These notes report only estimates from a machine-learned model of what the named methods would give, not calculations or measurements. Some random noise has been added.

Result for the Ag(001)/Ta-ended Ta2B(001) (CuAl2 structure) boundary decorated with O at an areal density of 10.5 nm^-2 (remark: not checked against measurements), ML-r2SCAN level, relaxed adhesion energy (work per area to split the interface, minimized over which surface keeps the impurity): 0.42 J/m².
Density functional theory with ML-HSE06 puts the neutral-state binding energy for one Ru atom in place of a host W atom adjacent to the Pd_W substitutional defect in bulk 2H-WS2 at about 1.1 eV.
Going by ML-r2SCAN, the work of separation (relaxed, with the impurity staying on whichever surface gives the lower energy) for NiAl(110) deposited over C at 0.59 monolayer coverage on ζ-Fe2N-type V2C(111) (remark: not checked against measurements) should be 2.3 J/m².
The separation energy per unit area (after relaxation, impurity kept on the side that minimizes the energy) obtained with ML-r2SCAN+rVV10 for an interface holding 3.4e14 atoms/cm² of H between K(110) and TiC(110) (rock salt structure) (remark: this method has passed no lab check, and failed one on pairs that react) is about 1.0 J/m².
For the segregation energy (dopant energy at the best interface site minus that inside the semiconductor) for an interstitial Na atom at the interface of TaMoN (relaxed from COD 1525430) on Ge(001) (remark: an idealized interface), the ML-r2SCAN value is -2.2 eV.
Going by ML-HSE06, the defect-pair binding energy for the Ag-on-Si substitution and Sn substituting for Si in adjacent positions in the silicon lattice (remark: all defects neutral) should be 0.1 eV.
